Q: What does ML-r2SCAN with HSE06 band edges give for O-site N in NaLi₃SiO₄ in No. 88 (at the chemical potential limit most favorable to the defect) (remark: further charges may be stable)?
A: The formation energy in the +1 charge state with the Fermi level at the valence band maximum is 0.44 eV.

Q: What does ML-r2SCAN with HSE06 band edges give for Be-site Al in BeSnAs₂ in No. 122 (at the chemical potential limit most favorable to the defect) (remark: further charges may be stable)?
A: The formation energy in the +1 charge state with the Fermi level at the valence band maximum is -0.26 eV.

Q: What does ML-r2SCAN+rVV10 with HSE06 band edges give for a Mg vacancy in MgHgSi₂As₄ in No. 82 (at the chemical potential limit most favorable to the defect) (remark: further charges may be stable)?
A: The formation energy in the +1 charge state with the Fermi level at the valence band maximum is 1.96 eV.

Task: estimate the ML-r2SCAN+rVV10 with HSE06 band edges result for Ca-site Ni in CaCd₂ZnTe₄ in No. 82 (at the chemical potential limit most favorable to the defect) (remark: further charges may be stable).
Answer: formation energy in the +1 charge state with the Fermi level at the valence band maximum 0.58 eV

Task: estimate the ML-r2SCAN with HSE06 band edges result for a N vacancy in Nd₃N₂SeBr in No. 62 (at the chemical potential limit most favorable to the defect) (remark: further charges may be stable).
Answer: formation energy in the +1 charge state with the Fermi level at the valence band maximum -1.38 eV

Q: What does ML-r2SCAN with HSE06 band edges give for O-site Br in monoclinic BiScO₃ (at the chemical potential limit most favorable to the defect) (remark: further charges may be stable)?
A: The formation energy in the +1 charge state with the Fermi level at the valence band maximum is 0.24 eV.

Task: estimate the ML-r2SCAN+rVV10 with HSE06 band edges result for the Se self-interstitial in Zn₄SeTe₃ in No. 31 (at the chemical potential limit most favorable to the defect) (remark: further charges may be stable).
Answer: formation energy in the +1 charge state with the Fermi level at the valence band maximum 2.21 eV

Q: What does ML-r2SCAN with HSE06 band edges give for a Bi vacancy in Ra₄Bi₅SbH₂O₁₆ in No. 14 (at the chemical potential limit most favorable to the defect) (remark: further charges may be stable)?
A: The formation energy in the +1 charge state with the Fermi level at the valence band maximum is 2.60 eV.

Task: estimate the ML-r2SCAN with HSE06 band edges result for a H interstitial defect in RhSbAs in No. 14 (at the chemical potential limit most favorable to the defect) (remark: further charges may be stable).
Answer: formation energy in the +1 charge state with the Fermi level at the valence band maximum 1.24 eV

Q: What does ML-r2SCAN+rVV10 with HSE06 band edges give for Ce on Pb's site in PbTe in Fm-3m (in the growth that favours it most) (remark: further charges may be stable)?
A: The formation energy in the +1 charge state with the Fermi level at the valence band maximum is -0.41 eV.

Task: estimate the ML-r2SCAN+rVV10 with HSE06 band edges result for a Se-on-In antisite in HoInSe₃ in No. 11 (at the chemical potential limit most favorable to the defect) (remark: further charges may be stable).
Answer: formation energy in the +1 charge state with the Fermi level at the valence band maximum 0.65 eV

Task: estimate the ML-r2SCAN with HSE06 band edges result for Mg on Cu's site in Cu3VSe4 in P-43m (in the growth that favours it most) (remark: further charges may be stable).
Answer: formation energy in the +1 charge state with the Fermi level at the valence band maximum 0.48 eV

Q: What does ML-r2SCAN with HSE06 band edges give for Eu on Y's site in YSc3Se6 in P21/m (in the growth that favours it most) (remark: further charges may be stable)?
A: The formation energy in the +1 charge state with the Fermi level at the valence band maximum is 0.29 eV.

Task: estimate the ML-r2SCAN with HSE06 band edges result for B vacancy in SrCaBO3F in Pnma (in the growth that favours it most) (remark: further charges may be stable).
Answer: formation energy in the +1 charge state with the Fermi level at the valence band maximum 1.49 eV

Task: estimate the ML-r2SCAN with HSE06 band edges result for Sr-site Ge in SrGa₂S₄ in No. 82 (at the chemical potential limit most favorable to the defect) (remark: further charges may be stable).
Answer: formation energy in the +1 charge state with the Fermi level at the valence band maximum 0.37 eV

Task: estimate the ML-r2SCAN with HSE06 band edges result for C-site N in B₄C in No. 8 (at the chemical potential limit most favorable to the defect) (remark: further charges may be stable).
Answer: formation energy in the +1 charge state with the Fermi level at the valence band maximum 0.28 eV